Estimates, from a fitted model

# ML-estimated bulk modulus B [GPa]; ML-estimated highest optical phonon frequency [cm-1]
FeH3 (iron trihydride) = 107 1753
Ba2Co12As7 = 118 305
KGaSnO4 = 66 815
RuN2 (ruthenium dinitride) = 339 895
ScGa0.6Si0.4Ni = 123 363
Sb0.8P0.2 = 40.7 245
NdSi2Sn = 75 327
Na3Nd2Si4C7N15 = 66 2048